Compound; Symmetry; Theory; Second-order elastic constant C44 [GPa]
Ti4GeO2In; P-6m2; ML-r²SCAN; 89.8